# ML-estimated dielectric constant of Ba$_{2}$YbNb$_{0.99}$Sb$_{0.01}$Ce$_{0.018}$O$_{6.036}$ [Fm$\bar{3}$m]: 34

# ML-estimated dielectric constant of Ca$_{3}$SmNb$_{3}$O$_{12}$: 35

# ML-estimated dielectric constant of Co$_{2}$Nd$_{2}$O$_{15}$Si$_{2}$W$_{2}$: 13